Approximate values from a learned model for known or invented materials

ML-r2SCAN run on chalcopyrite MgSnP2, (001) surface finished: occupied surface-state level above the bulk VBM = 0.428 eV
ML-r2SCAN+rVV10 run on PoF4 (space group P212121), (102) surface finished: occupied surface-state level above the bulk VBM = 0.160 eV
ML-r2SCAN+rVV10 run on HgMnSe2 (space group P-4m2, #115), (001) surface finished: occupied surface-state level above the bulk VBM = 0.227 eV
ML-r2SCAN+U run on Mg6CoMnO8 (space group P4/mmm), (112) surface finished: occupied surface-state level above the bulk VBM = 0.211 eV
ML-r2SCAN+rVV10 run on potassium hexachloropalladate (space group Fm-3m, #225), (331) surface finished: occupied surface-state level above the bulk VBM = 0.178 eV
ML-r2SCAN run on LaGaWO6 (space group Pna21), (010) surface finished: occupied surface-state level above the bulk VBM = 0.413 eV
ML-r2SCAN run on ScIn(PO4)2 (space group I-4m2, #119), (103) surface finished: occupied surface-state level above the bulk VBM = 0.370 eV
ML-r2SCAN+rVV10 run on NaBiO2 (space group Fd-3m, #227), (211) surface finished: occupied surface-state level above the bulk VBM = 0.245 eV
ML-r2SCAN run on Gd2ZrO5 (space group Cmcm, #63), (110) surface finished: occupied surface-state level above the bulk VBM = 0.220 eV
ML-r2SCAN run on AuNiOTe (space group P4/nmm), (101) surface finished: occupied surface-state level above the bulk VBM = 0.209 eV
ML-r2SCAN run on CdLu2O4 (space group Pnma, #62), (001) surface finished: occupied surface-state level above the bulk VBM = 0.159 eV
ML-r2SCAN run on Na5VO5 (space group C2/m, #12), (110) surface finished: occupied surface-state level above the bulk VBM = 0.262 eV
ML-r2SCAN run on sodium tetrafluoroantimonate(III) (space group P213, #198), (100) surface finished: occupied surface-state level above the bulk VBM = 0.171 eV
ML-r2SCAN run on C7H3BaNO4 (space group C2/c, #15), (100) surface finished: occupied surface-state level above the bulk VBM = 0.204 eV
ML-r2SCAN run on LiNF6 (space group R-3, #148), (0001) surface finished: occupied surface-state level above the bulk VBM = 0.372 eV
ML-r2SCAN run on AgMg2GaS4 (space group I-42m, #121), (001) surface finished: occupied surface-state level above the bulk VBM = 0.61 eV
ML-r2SCAN run on La2SbCuS5 (space group Pnma, #62), (101) surface finished: occupied surface-state level above the bulk VBM = 0.484 eV
ML-r2SCAN run on CaPO3 (space group P-1, #2), (001) surface finished: occupied surface-state level above the bulk VBM = 0.243 eV
ML-r2SCAN run on SrAcCuO3 (space group Cmcm, #63), (111) surface finished: occupied surface-state level above the bulk VBM = 0.363 eV
ML-r2SCAN+rVV10 run on CaYRbTe3 (space group Cmcm, #63), (010) surface finished: occupied surface-state level above the bulk VBM = 0.130 eV
ML-r2SCAN run on Sr2TaN3 (space group C2/c, #15), (001) surface finished: occupied surface-state level above the bulk VBM = 0.349 eV
ML-r2SCAN run on SrLi2S2 (space group Pnma, #62), (100) surface finished: occupied surface-state level above the bulk VBM = 0.343 eV
ML-r2SCAN run on Gd2Ge2O7 (space group P-1), (01-1) surface finished: occupied surface-state level above the bulk VBM = 0.315 eV
ML-r2SCAN run on C17H17NO3 (space group P21/m), (110) surface finished: occupied surface-state level above the bulk VBM = 0.186 eV
ML-r2SCAN+U run on Ca2NiTeO6 (space group C2/m, #12), (20-1) surface finished: occupied surface-state level above the bulk VBM = 0.219 eV
ML-r2SCAN run on MgScRhO4 (space group Imma, #74), (101) surface finished: occupied surface-state level above the bulk VBM = 0.227 eV
ML-r2SCAN run on Sc2MnS4 (space group Cmc21, #36), (100) surface finished: occupied surface-state level above the bulk VBM = 0.148 eV
ML-r2SCAN run on praseodymium orthophosphate (space group Cmcm, #63), (111) surface finished: occupied surface-state level above the bulk VBM = 0.361 eV
ML-r2SCAN+U run on Zn2FeSbO6 (space group P21/c), (010) surface finished: occupied surface-state level above the bulk VBM = 0.399 eV
ML-r2SCAN run on Al2SnSe (space group I-42d, #122), (101) surface finished: occupied surface-state level above the bulk VBM = 0.355 eV
ML-r2SCAN run on Ag4TaNb3O12 (space group R3, #146), (10-10) surface finished: occupied surface-state level above the bulk VBM = 0.260 eV
ML-r2SCAN run on PoTeSe (space group P3m1, #156), (11-20) surface finished: occupied surface-state level above the bulk VBM = 0.158 eV